Estimates for ideal, clean interfaces

WB (001) (I4$_1$/amd) grown on Li$_2$S (110) (Fm-3m); ML-predicted r2SCAN+rVV10 (remark: this method failed a lab check: work of separation); W$_{sep}$: 0.91 J/m²
ScAs (100) (Fm-3m) grown on LuPd (100) (Pm-3m); ML-predicted r2SCAN+rVV10; W$_{sep}$: 1.97 J/m²
Cs$_2$P$_3$ (001) (Fmmm) grown on InSe (0001) (P-6m2); ML-predicted r2SCAN+rVV10; W$_{sep}$: 0.23 J/m²
MoSi$_2$ (110) (I4/mmm) grown on Cu$_2$SiSe$_3$ (010) (Cc); ML-predicted r2SCAN+rVV10 (remark: this method failed a lab check: work of separation); W$_{sep}$: 1.48 J/m²
CoAl (110) (Pm-3m) grown on BaO$_2$ (001) (I4/mmm); ML-predicted r2SCAN+rVV10 (remark: this method failed a lab check: work of separation); W$_{sep}$: 3.78 J/m²
Fm-3m InTe(111) on R-3m RbTmO2(0001); ML-predicted r2SCAN+rVV10 (remark: this method failed a lab check: work of separation); W$_{sep}$: 0.49 J/m²
Pb (111) (Fm-3m) grown on MgAg (100) (Pm-3m); ML-predicted r2SCAN+rVV10; W$_{sep}$: 1.65 J/m²
Pnnm RuSb2(110) on P42/mnm MgF2(110); ML-predicted r2SCAN+rVV10; W$_{sep}$: 0.35 J/m²
HfMo$_2$ (111) (Fd-3m) grown on GeO$_2$ (101) (P4$_2$/mnm); ML-predicted r2SCAN+rVV10 (remark: this method failed a lab check: work of separation); W$_{sep}$: 5.34 J/m²
W (110) (Im-3m) grown on BaH$_2$ (011) (Pnma); ML-predicted r2SCAN+rVV10 (remark: this method failed a lab check: work of separation); W$_{sep}$: 1.9 J/m²
Im-3m Mo(111) on P6/mmm LaGa2(0001); ML-predicted r2SCAN+rVV10; W$_{sep}$: 4.21 J/m²
Mo$_2$B (101) (I4/mcm) grown on Y$_2$BiO$_2$ (103) (I4/mmm); ML-predicted r2SCAN+rVV10; W$_{sep}$: 2.24 J/m²
P-6m2 ZrTe(10-11) on P63mc CdS(10-10); ML-predicted r2SCAN+rVV10 (remark: this method failed a lab check: work of separation); W$_{sep}$: 1.51 J/m²
Fm-3m YPo(100) on P-3m1 Tm2O2S(01-11); ML-predicted r2SCAN+rVV10 (remark: this method failed a lab check: work of separation); W$_{sep}$: 1.34 J/m²
Co$_2$Si (001) (Pnma) grown on WTe$_2$ (001) (Pmn2$_1$); ML-predicted r2SCAN+rVV10; W$_{sep}$: 1.02 J/m²
SmSF (001) (P4/nmm) grown on AgIn$_5$Se$_8$ (001) (P-42m); ML-predicted r2SCAN+rVV10; W$_{sep}$: 0.29 J/m²
Fe$_2$B (001) (I4/mcm) grown on InF$_3$ (10-11) (R-3c); ML-predicted r2SCAN+rVV10 (remark: this method failed a lab check: work of separation); W$_{sep}$: 1.53 J/m²
I41/amd YSi2(101) on P63/mmc Co(10-11); ML-predicted r2SCAN+rVV10; W$_{sep}$: 3.75 J/m²
Ti-terminated Ti$_3$AlC$_2$ (0001) covered by Sc (0001); ML-predicted r2SCAN+rVV10 (remark: this method has passed no lab check, and failed one on pairs that react); W$_{sep}$: 3.11 J/m²
Zr$_5$Ge$_3$ (0001) (P6$_3$/mcm) grown on Ba$_2$PCl (0001) (R-3m); ML-predicted r2SCAN+rVV10 (remark: this method failed a lab check: work of separation); W$_{sep}$: 0.97 J/m²
BeAl$_2$O$_4$ (100) covered by Sr (111); ML-predicted r2SCAN+rVV10 (remark: this method failed a lab check: a work of adhesion's change between two substrates); W$_{sep}$: 1.85 J/m²
Pd$_3$Sn (110) (Pm-3m) grown on YGe$_3$ (010) (Cmcm); ML-predicted r2SCAN+rVV10; W$_{sep}$: 3.78 J/m²
MnPt (110) (P4/mmm) grown on ZrN (100) (Fm-3m); ML-predicted r2SCAN+rVV10; W$_{sep}$: 2.34 J/m²
Fm-3m Rh2P(111) on P63/m LaBr3(10-10); ML-predicted r2SCAN+rVV10 (remark: this method failed a lab check: work of separation); W$_{sep}$: 0.46 J/m²